None of the values below was calculated or measured; each is a machine-learned estimate of what the named method would yield. Some random noise has been added.

In ML-estimated HSE06, the E_b (neutral pair from neutral constituents, positive means attraction) associated with Mo on W's site next to Si on Se's site in 2H-WSe2 (P63/mmc) is 0.4 eV.
With exchange and correlation described by ML-estimated r²SCAN, the segregation energy (energy change on moving the dopant from inside the semiconductor to its most stable interface site) for an interface between a-Ga$_{0.7}$La$_{0.3}$O$_{1.5}$ and Si(100) containing Al on a host lattice site (remark: an idealized interface; a learned potential made the glass) is -1.1 eV.
Estimated binding energy (positive if they attract) (between neutral defects) for a defect pair of interstitial Ta and a Bi-for-O substitution in wurtzite ZnO (P6₃mc, No. 186) (ML-estimated HSE06): about 1.9 eV.
For a single Zr interstitial at the junction of YGe and Ge(100) (remark: an idealized interface), the ML-estimated r²SCAN segregation energy (best interface site versus semiconductor bulk, negative values favour pile-up) is -0.98 eV.
For the relaxed film-substrate work of separation for Cr(110)/TiB(210) with C at 1/4 monolayer coverage between film and substrate (remark: this method has passed no lab check, and failed one on pairs that react), the ML-estimated r2SCAN+rVV10 value is 3.9 J m-2.
In the ML-estimated HSE06 description of the Mn-Sn pair (Mn_{Si}–Sn_{Si}) in Si-I, the binding energy of the complex (neutral pair from neutral constituents, > 0 is attractive) is about 0.32 eV.
For P on N's site next to interstitial Na in wurtzite GaN (P63mc), the ML-estimated HSE06 pairing energy (neutral pair from neutral constituents, energy cost of separating the pair) is 0.96 eV.
Estimated interfacial dopant segregation energy for interstitial Al at the Si(100) face beneath a layer of a-Y$_{0.8}$Sr$_{0.2}$O$_{1.4}$ (remark: an idealized interface; a learned potential made the glass) (ML-estimated r²SCAN): -1.4 eV.
For As substituting for Si at the interface of Si(100) with an overlayer of Sc (remark: an idealized interface), the segregation energy at the ML-estimated r²SCAN level of theory is -1.3 eV.
The E_bind (positive if bound) for neutral defects for a V_Ga-La_Ga pair in IGZO (No. 10, atomically ordered alloy), according to ML-estimated HSE06, is about 1.03 eV.
In the ML-estimated r²SCAN description of the Rh(001)/quartz-type SiO$_{2}$(0001) junction incorporating 2.9 atoms of Mg per square nanometre (remark: not checked against measurements), the work of separation after relaxation is about 0.44 J m-2.
For reference, the ML-estimated r²SCAN interface segregation energy (lowest-energy interface site minus semiconductor bulk site) for the W interstitial at the interface of Si(100) with an overlayer of Ta$_{2}$Si (remark: an idealized interface) is -2.5 eV.
